Estimates for ideal, clean interfaces

formula	theory	remark	work of separation [J/m²]
I-42m Cu2ZnGeSe4(001) on Fm-3m SrF2(110)	ML-r2SCAN+rVV10	-	0.4
K3Sb (0001) on top of YPO4 (100)	ML-r2SCAN+rVV10	-	0.5
Hf2Te (001) on top of Zr5Te4 (110)	ML-r2SCAN+rVV10	-	1.4
hexagonal NbN (10-10) on top of trigonal GeO2 (10-10)	ML-r2SCAN+rVV10	this method failed a lab check: work of separation	1.9